Estimated by a model fitted to DFT

{"compound": "corundum (Al2O3)", "system": "Ca substitutional on Al neighboring a vanadium interstitial defect", "method": "surrogate hybrid DFT (HSE06)", "binding energy (positive if they attract) (Ca_Al(-1) + vanadium_i(-1) → Ca_Al–vanadium_i(-2)) [eV]": 0.14}
{"compound": "o-HfO2", "space_group": "Pca2_1", "system": "In-Be pair (In(Hf)–Be(i))", "method": "estimated hybrid DFT (HSE06)", "binding energy (positive if they attract) (In_Hf(-1) + Be_i(-2) → In_Hf–Be_i(-3)) [eV]": 0.07}